A (011̄) slab of triclinic C₂₄H₃₀O₁₈P₆Tb₂ in P1̄, No. 2 (from the bulk band edges) was studied in ML-r2SCAN meta-GGA (remark: 4f levels left out), where its ionization potential (IP) equals 6.6 eV.